Surrogate-model predictions

Crystal, Symmetry, System, Theory, Migration barrier [eV]
4H-SiC, "P6₃mc, hexagonal", "diffusion of silicon-site vanadium via silicon vacancies, net charge 0", ML-estimated HSE06, 5.5